| Formula | Symmetry | System | Method | Remark | Result |
|---|---|---|---|---|---|
| intermetallic Hf3Co2Cu3 | P-62m | - | ML-r²SCAN | - | shear modulus G 56 GPa |
| SnTi3Te4 (tin titanium telluride) | Pm-3m | (100) face | ML-r2SCAN+rVV10 | - | surface energy σ 0.4 J m-2 |
| BeMoO4 (beryllium molybdenum oxide) | Pm-3n | (221) face | an ML model of the study of adsorption in HSE06 (starting from r2SCAN's structures) | - | ΔE_F* (HSE06) 1.6 eV |
| intermetallic Pr4Mg5Cu6 | Cmc21 | V_Mg^{0}, Mg-rich | ML-r²SCAN | - | energy of formation 1.2 eV |
| MgGeN2 | P4/nmm | - | ML-r²SCAN | - | electronic dielectric constant 5.2 |
| amorphous Zr61Si25N14 at 3.056 g/cm³ | - | - | ML-r2SCAN+rVV10 | a learned potential made the glass | elastic modulus (E) 184 GPa |
| intermetallic YGaPd7Pt7 | Cccm | - | ML-r²SCAN | - | shear modulus G 57 GPa |
| intermetallic Sr3Pt2Mn3 | Cmcm | (131) face | ML-r²SCAN | - | work function 2.9 eV |